Machine-learning estimates, not calculations

Crystal; Space group; System; Functional; Remark; Result
beta-Si3N4; -; Ga_N-Be_i associate; ML-HSE06; shallow levels aren't counted; transition level above valence band (+1/0) 2.92 eV
tetragonal Ge1 O2; P42/mnm; Ga_i diffusion, rutile, q = +3; ML-predicted r2SCAN; -; migration barrier 0.31 eV